Estimates for ideal, clean interfaces

Compound & Method & Remark & Work of separation [J/m²] \\
\hline
Pm-3m ErMg(100) on Pnma ZrGe(110) & ML-predicted r²SCAN+rVV10 & - & 2.47 \\
Ti(0001) [P6_3/mmc]/GdVO4(110) [I4_1/amd] junction & ML-predicted r²SCAN+rVV10 & this method failed a lab check: work of separation & 2.89 \\
Ag(110) [Fm-3m]/ScAlO3(001) [Pnma] junction & ML-predicted r²SCAN+rVV10 & this method failed a lab check: work of separation & 0.99 \\
MgAg(100) [Pm-3m]/ScNi2(100) [Fd-3m] junction & ML-predicted r²SCAN+rVV10 & - & 3.14 \\
ScS(100) [Fm-3m]/Y2C(0001) [R-3m] junction & ML-predicted r²SCAN+rVV10 & - & 1.37 \\
YCu5(10-10) [P6/mmm]/VB(010) [Cmcm] junction & ML-predicted r²SCAN+rVV10 & - & 3.8 \\
W(100) [Im-3m]/TeO3(01-12) [R-3c] junction & ML-predicted r²SCAN+rVV10 & this method failed a lab check: work of separation & 6.95 \\
Ni3Ge(111) [Pm-3m]/CaCd2As2(0001) [P-3m1] junction & ML-predicted r²SCAN+rVV10 & this method failed a lab check: work of separation & 1.61 \\
Pm-3m Pd3Sn(111) on Fddd TiSi2(010) & ML-predicted r²SCAN+rVV10 & - & 3.15 \\
CuAl2(101) [I4/mcm]/YH2(110) [Fm-3m] junction & ML-predicted r²SCAN+rVV10 & - & 1.66 \\
TiTc(110) [Pm-3m]/Ca4P2O(101) [I4/mmm] junction & ML-predicted r²SCAN+rVV10 & this method failed a lab check: work of separation & 1.88 \\
FePt(100) [P4/mmm]/BaSe(100) [Fm-3m] junction & ML-predicted r²SCAN+rVV10 & this method failed a lab check: work of separation & 1.16 \\